# A fitted model's guesses for real and hypothetical materials (not first-principles results)

formula & symmetry & method & remark & result \\
\hline
CuHfO$_3$ & P$\bar{1}$ & ML-DFT (r2SCAN) & - & shear elastic modulus 65 GPa \\
BaPr$_3$Pd$_4$ & Pmmm & ML-r²SCAN+rVV10 & 4f levels left out & predicted VBM–CBM gap 0.0 eV \\